Compound  Symmetry  Method  Remark  Highest-frequency Γ mode without LO–TO splitting [cm-1]
AsLa3S6  Cmc2_1, no. 36  ML-r2SCAN meta-GGA  without LO-TO splitting  347
CaO6RhTe  P-31c, no. 163  ML-r2SCAN meta-GGA  without LO-TO splitting  696
BiS3Sb  P2_1/m, no. 11  ML-r2SCAN+rVV10  without LO-TO splitting  305
Ga2SnTe4  P4/n, no. 85  ML-HSE06 hybrid DFT  without LO-TO splitting  227
Au2GeMgSe4  I-42m, no. 121  ML-r2SCAN meta-GGA  without LO-TO splitting  281
NiO6W2  P-31m, no. 162  ML-r2SCAN+U  without LO-TO splitting  794
Be18CrLu3O24  P-31m, no. 162  ML-r2SCAN+U  without LO-TO splitting  1039
MgCoF6  P-31c  ML-r2SCAN+U  without LO-TO splitting  664
CoO5ScZr  P2_1/c, no. 14  ML-r2SCAN+U  without LO-TO splitting  743
AlInSe2  P-6m2, no. 187  ML-r2SCAN+rVV10  without LO-TO splitting  419
Cu2FeSiS4  Pmn21  ML-HSEsol  without LO-TO splitting  525
Mg32O40PtV7  P2/m, no. 10  ML-HSE06 hybrid DFT  without LO-TO splitting  681
Sc8N5  R-3m  ML-r2SCAN meta-GGA  without LO-TO splitting  566
BNbO4  I-4, no. 82  ML-r2SCAN meta-GGA  without LO-TO splitting  1080
B2CrF6  P-1, no. 2  ML-r2SCAN+U+rVV10  without LO-TO splitting  1260
Br3OW  P4_2/mnm, no. 136  ML-r2SCAN+rVV10  without LO-TO splitting  590
Nb2GaC  P63/mmc  ML-r2SCAN meta-GGA  without LO-TO splitting  633
Na2CdSnSe4  I-42m  ML-r2SCAN+rVV10  without LO-TO splitting  240
Mg2O8Si3  P2_1/c, no. 14  ML-r2SCAN0  without LO-TO splitting  1192
Mg2BO2Br  C2/c  ML-r2SCAN meta-GGA  without LO-TO splitting  1499
HfCo6Al5  Cmmm  ML-r2SCAN meta-GGA  without LO-TO splitting  405
BiInSe5Sr2  Pnma, no. 62  ML-r2SCAN+rVV10  without LO-TO splitting  232
H31C20S6N2O6  P2_1/c, no. 14  ML-r2SCAN+D4  without LO-TO splitting  3493
Mg3ZrTi2N6  P31m  ML-r2SCANh  without LO-TO splitting  726
NaS18TlTm6Zr3  Pnma, no. 62  ML-r2SCAN+rVV10  without LO-TO splitting  416
Be6O16PV3  R3, no. 146  ML-r2SCAN meta-GGA  without LO-TO splitting  1157
NbNi2Si  Fm-3m, no. 225  ML-r2SCAN meta-GGA  without LO-TO splitting  269
MgCd4Se5  R-3m  ML-r2SCAN+rVV10  without LO-TO splitting  238
O3RaSn  Pm-3m, no. 221  ML-r2SCANh  without LO-TO splitting  572
AgCs2F6Gd  I4/m, no. 87  ML-HSE06 hybrid DFT  without LO-TO splitting  469
Br2SiY2  P-3m1, no. 164  ML-r2SCAN+rVV10  without LO-TO splitting  303
Sb2Ta  R3m, no. 160  ML-r2SCAN+rVV10  without LO-TO splitting  212